Q: What does ML-DFT-PBEsol give for AgPtLa (Cmcm)?
A: The B_0 is 95 GPa.

Task: estimate the ML-DFT (r2SCAN) result for Pt3RhTa4 (C2/m).
Answer: B_0 266 GPa

Task: estimate the ML-DFT (r2SCAN) result for Ca4Ba2H3F9 (Pn-3m).
Answer: B_0 66 GPa

Q: What does ML-r2SCAN+rVV10 give for Mg2CaGe10As10P50 (I222)?
A: The B_0 is 42.8 GPa.

Q: What does ML-DFT (r2SCAN) give for Al7CdSr24S32 (Cmm2)?
A: The B_0 is 48.5 GPa.

Q: What does ML-DFT (r2SCAN) give for K2NaCl3 (P-3m1)?
A: The B_0 is 20.6 GPa.

Task: estimate the ML-DFT-PBEsol result for ZnNiHfMg (P31m).
Answer: B_0 107 GPa

Q: What does ML-DFT (r2SCAN) give for SnZn5Sc2 (R-3m)?
A: The B_0 is 86 GPa.

Task: estimate the ML-DFT (r2SCAN) result for BeAl2Si5Ni16 (Pbam).
Answer: B_0 218 GPa

Task: estimate the ML-r2SCAN+rVV10 result for Mg(ClO4)2·4H2O (C2/m).
Answer: B_0 22.2 GPa

Task: estimate the ML-DFT (r2SCAN) result for ErMn2Si2Ni15Ge6 (Cmcm).
Answer: B_0 175 GPa

Task: estimate the ML-DFT (r2SCAN) result for Tm3O4F (C2/m).
Answer: B_0 152 GPa

Task: estimate the ML-r2SCAN+U result for Cs9LiTl3V3O21 (P-1).
Answer: B_0 24.5 GPa

Q: What does ML-DFT (r2SCAN) give for Al3NiTi4 (I4/mmm)?
A: The B_0 is 127 GPa.

Q: What does ML-DFT (r2SCAN) give for Ta2RbSe4 (Pmmn)?
A: The B_0 is 43.2 GPa.

Task: estimate the ML-DFT (r2SCAN) result for Hf2NbN3 (Pmn21).
Answer: B_0 290 GPa